# Estimates from a network trained on simulations for possibly hypothetical materials (not simulated directly)

compound  space group  method  result
C₁₅H₁₆N₂O₃  I4mm  ML-r²SCAN  hole mass 8.2 m_e
Al27P26N  F-43m  ML-r²SCAN+rVV10  mean lattice thermal conductivity with one isotope of each element at 300 K by the Boltzmann equation in r2SCAN 53 W/(m K)